These calculated values have been blurred a little, so none is exact.

For the interface of LaAlxSc1−xO3 (x = 0.25) with AgTaO3, strained to AgTaO3 (001), the valence band offset (first layer relative to the second layer) at the approximate dielectric-dependent hybrid + SOC level of theory is about -0.41 eV.
The approximate DFT-HSE06 complex binding energy ((V_{Ge}–V_{Si})^{2-} formed from V_{Ge}^{1-} + V_{Si}^{1-}, isolated defects minus complex) for a vacancy of Ge next to a vacancy of Si in zinc-blende SiGe (F-43m, an ordered alloy) (remark: v_Ge–v_Si can rearrange into a lower defect; v_Ge(-1) can rearrange into a lower defect) is 1.17 eV.
The approximate DFT-HSE06 result for the metastable (1+/0) CTL below the CBM of an oxygen–tin defect pair (O_{i}–Sn_{In}) in bixbyite diindium trioxide (Ia-3, #206) is about 0.10 eV.
The complex binding energy (neutral defects, isolated defects minus complex) for Ga on Al's site next to Ti on Al's site in α-Al2O3 (R-3c), according to approximate DFT-HSE06, is 0.02 eV.
Approximate r2SCAN with HSE06 band edges predicts the hole injection barrier for the MoB/AlSb(110) metal-semiconductor junction (remark: this method failed its lab check) to be about -0.10 eV.
